These calculated values have been blurred a little, so none is exact

Task: estimate the approximate HSE06 result for the 1NN complex of the V_O defect with Sr on the Zr sublattice in monoclinic ZrO2.
Answer: (-1/-2) level measured from the valence band maximum 4.67 eV

Q: What does approximate HSE06 give for the nearest-neighbour configuration of W substituting for Hf and Ga on the Hf sublattice in Hf0.5Zr0.5O2 in hafnia's polar orthorhombic form, with Hf and Zr in alternate (001) planes (remark: a level of Ga_Hf–W_Hf may be missing)?
A: The position of the +1/0 level above the VBM is 2.94 eV.

Task: estimate the approximate HSE06 result for a complex of N on the O sublattice and substitutional Y on the Hf site at nearest-neighbour separation in polar orthorhombic HfO2.
Answer: stabilization energy of the pair in N_O(+1) + Y_Hf(-1) → N_O–Y_Hf(0) 0 eV

Q: What does approximate HSE06 give for S at an O site beside N in place of one O atom in β-Ga2O3 (space group C2/m)?
A: The charge-conserving binding energy for N_O(+1) + S_O(0) → N_O–S_O(+1) is 1.73 eV.

Q: What does approximate hybrid DFT (HSE06) give for a pair made of a vanadium substitutional on silicon and the carbon self-interstitial in 4H-SiC (space group P6$_{3}$mc)?
A: The E$_{b}$ (> 0 is attractive) for Fermi level at the conduction band minimum is 0.76 eV.

Task: estimate the approximate HSE06 result for Si on Al's site next to Zn on Al's site in wurtzite AlN (space group P63mc).
Answer: complex binding energy for total charge 0 0.87 eV

Task: estimate the approximate HSE06 result for Zn on Si's site next to a vacancy of Si in diamond cubic Si (space group Fd-3m).
Answer: binding energy for Zn_Si(-2) + v_Si(0) → Zn_Si–v_Si(-2) 1.52 eV

Q: What does approximate HSE06 give for Ca on the Y site paired with a Si atom occupying an Y site in bixbyite Y2O3?
A: The fixed-charge binding energy (q = +1) is 1.14 eV.

Task: estimate the approximate HSE06 result for C on Al's site in α-Al2O3.
Answer: +3/+2 level, VBM-referenced -0.14 eV

Task: estimate the approximate HSE06 result for the 1NN complex of In on the Ge sublattice with a single N atom replacing Ge in diamond-cubic Ge (space group Fd-3m).
Answer: binding energy associated with In_Ge(-1) + N_Ge(+1) → In_Ge–N_Ge(0) 1.28 eV

Task: estimate the approximate HSE06 result for the interstitial Ni atom in charge state 0 in La2O3 (hexagonal).
Answer: migration barrier (within the (0 0 1) plane) 0.55 eV

Task: estimate the approximate HSE06 result for scandium replacing a gallium atom next to interstitial nitrogen in wurtzite GaN.
Answer: 0/-1 thermodynamic level below the CBM 0.79 eV